Surrogate-model predictions

At the estimated r2SCAN+rVV10 level, I4/mmm NbPd3(101) on R-3m Bi2Te2Se(0001) (remark: this method failed a lab check: work of separation) shows an ideal work of separation of 1.9 J/m².
At the estimated r2SCAN+rVV10 level, P63/mmc AuSn(10-11) on Fm-3m YH2(111) shows an ideal work of separation of 1.6 J/m².
According to estimated r2SCAN+rVV10, the quartz-type GeO2(0001)–V(110) interface (remark: this method failed a lab check: a work of adhesion's change between two substrates) has an ideal work of separation of 2.9 J/m².
At the estimated r2SCAN+rVV10 level, B1 HoN(100) with an orthorhombic KO(110) overlayer shows an ideal work of separation of 0.71 J/m².
According to estimated r2SCAN+rVV10, Cu3Au-type HfIr3(111) with a full-Heusler Co2MnSn(111) overlayer has an ideal work of separation of 4.67 J/m².
According to estimated r2SCAN+rVV10, cubic MgTe2(100) with a cubic LaSn3(100) overlayer (remark: this method failed a lab check: work of separation) has an ideal work of separation of 1.22 J/m².
According to estimated r2SCAN+rVV10, tetragonal BaHI(001) with a tetragonal Cr5B3(001) overlayer (remark: this method failed a lab check: work of separation) has an ideal work of separation of 0.87 J/m².
According to estimated r2SCAN+rVV10, Cmcm ZrSi2(001) on Cmc21 Al4CO4(010) (remark: this method failed a lab check: work of separation) has an ideal work of separation of 0.97 J/m².
At the estimated r2SCAN+rVV10 level, tetragonal Y2BiO2(001) with an orthorhombic FeAl3Si2(001) overlayer shows an ideal work of separation of 2.35 J/m².
According to estimated r2SCAN+rVV10, cubic NaBr(100) with a cubic TmAu(110) overlayer (remark: this method failed a lab check: work of separation) has an ideal work of separation of 0.51 J/m².
At the estimated r2SCAN+rVV10 level, tetragonal BAsO4(100) with a tetragonal TaRu(110) overlayer (remark: this method failed a lab check: work of separation) shows an ideal work of separation of 3.28 J/m².
According to estimated r2SCAN+rVV10, Pm-3m Fe4N(110) on P4/nmm NdSF(001) (remark: this method failed a lab check: work of separation) has an ideal work of separation of 1.81 J/m².
According to estimated r2SCAN+rVV10, cubic Ca(100) with a cubic LaSe(100) overlayer has an ideal work of separation of 0.75 J/m².
At the estimated r2SCAN+rVV10 level, cubic Rb2S(110) with a tetragonal SnO(001) overlayer shows an ideal work of separation of 0.24 J/m².
According to estimated r2SCAN+rVV10, rhombohedral Al2O3(0001) with a CsCl-type HoRh(111) overlayer (remark: this method failed a lab check: work of separation) has an ideal work of separation of 3.09 J/m².
According to estimated r2SCAN+rVV10, Pm-3m TmAu(111) on P4/nmm HfSiS(001) has an ideal work of separation of 1.45 J/m².
According to estimated r2SCAN+rVV10, cubic KZnF3(110) with a NiAs-type RhTe(10-10) overlayer (remark: this method failed a lab check: work of separation) has an ideal work of separation of 0.39 J/m².
According to estimated r2SCAN+rVV10, orthorhombic Ge2ON2(110) with a tetragonal BaCu2O2(100) overlayer has an ideal work of separation of 1.9 J/m².
According to estimated r2SCAN+rVV10, cubic NbO(110) with a cubic Ir3Ge7(110) overlayer has an ideal work of separation of 2.31 J/m².
At the estimated r2SCAN+rVV10 level, F-43m GaN(100) on P-6m2 GaSe(0001) shows an ideal work of separation of 0.39 J/m².
According to estimated r2SCAN+rVV10, hexagonal NbB2(0001) with a hexagonal YSi2(10-10) overlayer has an ideal work of separation of 3.95 J/m².
At the estimated r2SCAN+rVV10 level, tetragonal FeGa3(001) with a cubic ScPdSb(100) overlayer shows an ideal work of separation of 2.2 J/m².
At the estimated r2SCAN+rVV10 level, P42/nmc Nb4O5(201) on R-3m Ba2NF(01-12) (remark: this method failed a lab check: work of separation) shows an ideal work of separation of 0.56 J/m².
At the estimated r2SCAN+rVV10 level, C2/m Pt3Si(110) on Pm-3m ScPt(111) shows an ideal work of separation of 3.24 J/m².
According to estimated r2SCAN+rVV10, monoclinic Cu2GeSe3(010) with a monoclinic Al2O3(100) overlayer has an ideal work of separation of 0.27 J/m².
At the estimated r2SCAN+rVV10 level, P-62m TaN(10-10) on R-3c Al2O3(01-12) (remark: this method failed a lab check: work of separation) shows an ideal work of separation of 1.95 J/m².
At the estimated r2SCAN+rVV10 level, tetragonal MgF2(100) with a tetragonal VNi3(001) overlayer (remark: this method failed a lab check: work of separation) shows an ideal work of separation of 0.71 J/m².
According to estimated r2SCAN+rVV10, rhombohedral PdCoO2(01-15) with a monoclinic MoO2(010) overlayer has an ideal work of separation of 1.58 J/m².
At the estimated r2SCAN+rVV10 level, Pm-3m HfRu(100) on P21/c Pt5Se4(001) shows an ideal work of separation of 3.42 J/m².
At the estimated r2SCAN+rVV10 level, the MoB(112)–TiAl(101) interface (remark: this method has passed no lab check, and failed one on pairs that react) shows an ideal work of separation of 4.23 J/m².
According to estimated r2SCAN+rVV10, MgCu2-type ScNi2(100) with a cubic RuAl(100) overlayer has an ideal work of separation of 4.88 J/m².
At the estimated r2SCAN+rVV10 level, monoclinic SrAl4O7(100) with a hexagonal LiO(0001) overlayer shows an ideal work of separation of 1.02 J/m².